Properties predicted by machine learning for known or invented materials.

Calculations on Sn2TiO4 [Pbam] with ML-DFT-HSE06 yield a predicted energy band gap of 1.8 eV.

With ML-DFT-r2SCAN, we obtain for Ti₂RhCu₂Sn₂Si₂ [#129] an E_f of -0.4 eV per atom.

With ML-DFT-r2SCAN, we obtain for Zn4MoTaIn6 [C2/m] a modulus of rigidity (G) of 46 GPa.

With ML-r2SCAN+rVV10 with HSE06 band edges, we obtain for Fm-3m KCl(100) on F-43m ZnS(110) a barrier height for holes going from KCl to ZnS of -1.7 eV.

Calculations on ZrTiVSbTe₄ [#2] with ML-HSE06+D3 yield a predicted energy band gap of 0.1 eV.

With ML-DFT-r2SCAN, we obtain for CrSi3 on amorphous HfO2 with 4.5 O/nm² between them (remark: a learned potential made the glass; this method failed a lab check) an effective work function of 4.0 eV.

Calculations on the (114) facet of WCu₂Si₂ [#139] with ML-DFT-PBEsol yield a γ_surf of 1.8 J/m2.

Calculations on Ag₃AsS₄ [#31] with ML-r2SCANh yield a predicted energy band gap of 1.5 eV.

With ML-DFT-r2SCAN, we obtain for CuCdGaS3 [Cm] (at 300 K) a lattice thermal conductivity without isotope scattering of 6 W m-1 K-1.

Calculations on amorphous Bi76Y24 oxide with ML-r2SCAN+rVV10 (remark: a learned potential made the glass) yield a formation energy E_f of -1.9 eV per atom.

With ML-r2SCAN+rVV10, we obtain for MgSc₆Cd₂Te₁₀Se₂ [#121] a modulus of rigidity (G) of 19 GPa.

With ML-r2SCAN+rVV10, we obtain for the neutral Ba vacancy (V_Ba) in BaIn₂Te₂ [#25] (Ba-rich) an E_form of 4.4 eV.